ML estimates for known or invented materials (not simulated directly)

crystal; symmetry; system; theory; remark; transition level above valence band (+1/0) [eV]
BaSnNbN₃; C2, No. 5; antisite nitrogen on the niobium sublattice; ML-HSE06; further charges may be stable; 0.76